Predictions of a model fitted to DFT for real and hypothetical materials:

La4V4SiBS11 (Pm-3m) was studied in ML-r2SCAN meta-GGA, where its absorption of a small sphere in water (400 to 700 nm) equals 8.38 μm²/μm³.